Approximate values from a learned model for possibly hypothetical materials.

Compound  Space group  Theory  Pugh ratio (K/G)
Mo₃Ru₂Cr  P6̄2m  ML-r²SCAN  2.31
BiOs3O8  P63mc  ML-r²SCAN  2.27
Fr₂SbSnF₆  I4/mmm  ML-r2SCAN+U  3.06
Ba₆ScPt  R3̄  ML-r²SCAN  1.88
Zr₆BiSn  Amm2  ML-r²SCAN  2.34
Sr3Ni2Al7  R-3m  ML-r²SCAN  1.43
Ba₂Pt₂Au  Immm  ML-r²SCAN  2.98
TiNb₆Mo₂  C2/m  ML-r²SCAN  4.71